Calculated results with some random noise added

Compound  Space group  System  Theory  Trap level Et − Ev (0/-) [eV]
hafnium oxide (HfO₂)  Pca2₁  Ti_Hf–Si_Hf  approximate HSE06 hybrid DFT  3.99